{"compound": "Cd6GeTe2S6", "space_group": "P2, #3", "system": "nitrogen substitutional on sulfur (N(S))", "method": "ML-hybrid DFT (HSE06)", "remark": "further charges may be stable", "(-/0) CTL above the VBM [eV]": 0.3}
{"compound": "Tm2ZrO6", "space_group": "P42/mnm", "system": "(101) surface, from the bulk band edges", "method": "ML-DFT (r2SCAN)", "remark": "4f levels left out", "ionization energy [eV]": 6.2}
{"compound": "TlAuZrO5", "space_group": "P42_12, #90", "method": "ML-DFT (r2SCAN)", "formation energy from the elements [eV atom⁻¹]": -1.6}
{"compound": "MgMnCo3Ge(10-11) surface", "space_group": "P6_3mc, #186", "method": "ML-r2SCAN+rVV10", "E_surf [J m-2]": 2.0}
{"compound": "Ru(0001) on Ta3N5(110) (pseudobrookite structure)", "method": "ML-r2SCAN+rVV10 with HSE06 band edges", "electron Schottky barrier [eV]": 0.6}
{"compound": "Sr2MgAs2", "space_group": "Cmc2_1, #36", "system": "silicon substitutional on arsenic (Si(As))", "method": "ML-hybrid DFT (HSE06)", "remark": "further charges may be stable", "(-/0) CTL above the VBM [eV]": 0.7}
{"compound": "amorphous Ta0.53Te0.47O2.265", "method": "ML-r2SCAN+rVV10", "remark": "a learned potential made the glass", "formation energy [eV atom⁻¹]": -2.2}
{"compound": "Tb2Cu2Pb(110) surface", "space_group": "P4/mbm, #127", "method": "ML-DFT (r2SCAN)", "E_surf [J m-2]": 1.2}
{"compound": "K7Ge2B15Pb3O33", "space_group": "P1, #1", "system": "potassium vacancy (V(K))", "method": "ML-DD-RSH-CAM", "remark": "further charges may be stable", "(-/0) CTL above the VBM [eV]": 2.2}
{"compound": "amorphous Ta0.76Al0.24OxNy (N/(N+O) = 0.68)", "method": "ML-r2SCAN+rVV10", "remark": "a learned potential made the glass", "formation energy [eV atom⁻¹]": -1.9}
{"compound": "amorphous Si63Al25B12 oxynitride with 12% N", "method": "ML-r2SCAN+rVV10", "remark": "a learned potential made the glass", "Young modulus [GPa]": 86}
{"compound": "Al0.6La0.4O1.5 in contact with single-layer MoTe2", "method": "ML-r2SCAN with hybrid band edges", "remark": "a learned potential made the glass; this method failed a lab check", "conduction-edge offset (barrier for electrons) [eV]": 2.5}
{"compound": "Ni3B on ZnS(001)", "method": "ML-DFT (r2SCAN)", "areal energy density of the interface [J m-2]": 1.5}
{"compound": "Ba3Bi4O12", "space_group": "P4/mmm, #123", "method": "ML-DFT (r2SCAN)", "bulk resistivity at room temperature [μΩ cm]": 36}
{"compound": "PrTh3(100) surface", "space_group": "Pm-3m, #221", "method": "ML-DFT (r2SCAN)", "DFT-r2SCAN OH adsorption energy [eV]": -2.3}
{"compound": "LiCa2Fe2N3", "space_group": "C2/c, #15", "method": "ML-r2SCAN and HSE06", "high-frequency dielectric constant": 7.1}
{"compound": "B2 ThTe (110)/hexagonal MoS2 (0001) Schottky contact", "method": "ML-r2SCAN+rVV10 with HSE06 band edges", "remark": "this method failed a lab check", "electron Schottky barrier [eV]": 0.4}
{"compound": "Zr6MoIn3C6Sn2", "space_group": "P-3m1", "method": "ML-r2SCAN+rVV10", "predicted band gap [eV]": 0.0}
{"compound": "Cmcm CsCuO(100) on P-3m1 La2O2S(0001)", "method": "ML-r2SCAN+rVV10 with HSE06 band edges", "valence band offset of CsCuO with respect to La2O2S [eV]": 1.2}
{"compound": "amorphous Al48Ta41Ba11 oxide", "method": "ML-r2SCAN+rVV10", "remark": "a learned potential made the glass", "formation energy [eV atom⁻¹]": -3.2}
{"compound": "Ca2MnO3", "space_group": "Cm", "method": "ML-r2SCAN+U", "shear modulus of elasticity [GPa]": 69}
{"compound": "LaZnIn3(102) surface", "space_group": "I4mm, #107", "method": "ML-RPBE", "E_vac − EF [eV]": 3.7}
{"compound": "single-layer InSe/Cr (110) interface", "method": "ML-r2SCAN+rVV10 with HSE06 band edges", "remark": "this method failed a lab check", "electron Schottky barrier [eV]": 0.9}
{"compound": "TlK2SnF5", "space_group": "P4/mbm, #127", "method": "ML-DFT (r2SCAN)", "total (electronic + ionic) dielectric constant": 16}